Estimates for ideal, clean interfaces

Task: estimate the ML-predicted r2SCAN+rVV10 result for a film of TaN(11-20) [P-6m2] on GaN(11-20) [P63mc] (remark: this method failed a lab check: work of separation).
Answer: work of separation 2.85 J/m²

Task: estimate the ML-predicted r2SCAN+rVV10 result for a film of SmRh(111) [Pm-3m] on Ag(100) [Fm-3m].
Answer: work of separation 2.46 J/m²

Q: What does ML-predicted r2SCAN+rVV10 give for a film of LaCu2(10-11) [P6/mmm] on MoTe2(001) [P21/m]?
A: The work of separation is 1.2 J/m².

Task: estimate the ML-predicted r2SCAN+rVV10 result for a film of Ag2BaGeS4(110) [I-42m] on LiTa3O8(110) [C2/c].
Answer: work of separation 0.59 J/m²

Task: estimate the ML-predicted r2SCAN+rVV10 result for a film of TaSi2(10-11) [P6422] on Pb(100) [Fm-3m].
Answer: work of separation 1.54 J/m²

Q: What does ML-predicted r2SCAN+rVV10 give for Pnma LaYO3(001) on R-3m B6As(10-11)?
A: The work of separation is 1.96 J/m².

Q: What does ML-predicted r2SCAN+rVV10 give for a film of Pt3Si(11-1) [C2/m] on KMgF3(100) [Pm-3m] (remark: this method failed a lab check: work of separation)?
A: The work of separation is 0.58 J/m².

Task: estimate the ML-predicted r2SCAN+rVV10 result for a film of CuMnAs(100) [P4/nmm] on NbTe2(20-1) [C2/m].
Answer: work of separation 1.02 J/m²

Q: What does ML-predicted r2SCAN+rVV10 give for a film of VNi3(101) [I4/mmm] on PbTe(100) [Fm-3m] (remark: this method failed a lab check: work of separation)?
A: The work of separation is 2.56 J/m².

Task: estimate the ML-predicted r2SCAN+rVV10 result for a film of YB4(100) [P4/mbm] on PdGe(011) [Pnma].
Answer: work of separation 2.22 J/m²

Task: estimate the ML-predicted r2SCAN+rVV10 result for a film of Ti2N(110) [P42/mnm] on Mo2GaC(10-12) [P63/mmc].
Answer: work of separation 4.86 J/m²

Task: estimate the ML-predicted r2SCAN+rVV10 result for a film of Ba2In2O5(100) [Ima2] on RbN3(001) [I4/mcm].
Answer: work of separation 1.32 J/m²

Q: What does ML-predicted r2SCAN+rVV10 give for a film of LaBO3(011) [Pnma] on MoSe2(0001) [P63/mmc]?
A: The work of separation is 0.41 J/m².

Q: What does ML-predicted r2SCAN+rVV10 give for a film of NbTe2(20-1) [C2/m] on PtTe2(0001) [P-3m1]?
A: The work of separation is 0.33 J/m².

Task: estimate the ML-predicted r2SCAN+rVV10 result for a film of NbRh3(100) [Pm-3m] on Nb5Si3(110) [I4/mcm].
Answer: work of separation 4.61 J/m²

Q: What does ML-predicted r2SCAN+rVV10 give for Fm-3m K2SnCl6(110) on Pnma GdScO3(001)?
A: The work of separation is 1.15 J/m².

Task: estimate the ML-predicted r2SCAN+rVV10 result for a film of YB12(111) [Fm-3m] on Ca(111) [Fm-3m].
Answer: work of separation 3.09 J/m²

Task: estimate the ML-predicted r2SCAN+rVV10 result for a film of SrPd5(10-10) [P6/mmm] on Ni3Sn4(100) [C2/m].
Answer: work of separation 3.39 J/m²

Task: estimate the ML-predicted r2SCAN+rVV10 result for I4/mmm SrGa4(101) on Pm-3m KTaO3(100) (remark: this method failed a lab check: work of separation).
Answer: work of separation 0.6 J/m²

Q: What does ML-predicted r2SCAN+rVV10 give for a film of SmRh(110) [Pm-3m] on ZrN(100) [Fm-3m]?
A: The work of separation is 2.26 J/m².

Task: estimate the ML-predicted r2SCAN+rVV10 result for Fm-3m Cu(111) on P-6m2 MoP(10-10).
Answer: work of separation 3.11 J/m²

Q: What does ML-predicted r2SCAN+rVV10 give for I4/mcm Hf2Si(001) on Pbam Ru5Si3(010)?
A: The work of separation is 4.79 J/m².

Q: What does ML-predicted r2SCAN+rVV10 give for a film of CuAl2(211) [I4/mcm] on ScPt3(111) [Pm-3m]?
A: The work of separation is 3.77 J/m².

Task: estimate the ML-predicted r2SCAN+rVV10 result for TiAl(101) on Y2SiO5(001) (X2 oxyorthosilicate structure) (remark: this method failed a lab check: a work of adhesion's change between two substrates).
Answer: work of separation 1.23 J/m²